# Values estimated by a neural network for materials that may not exist (not simulated directly)

formula	symmetry	functional	result
Si3Fe4	R-3m	ML-r2SCAN meta-GGA	maximum local magnetic moment 2.39 Bohr magnetons
Ru4Co8Mn3Rh	R-3m	ML-r2SCAN meta-GGA	elastic constant C12 140 GPa
Sc3Mn2PtGa3	P-62m	ML-r2SCAN meta-GGA	elastic anisotropy (universal index) 0.91
Rb6Ca3Cu9Ni2O18	C2/m	ML-r2SCAN+U	width of the magnon spectrum 132 meV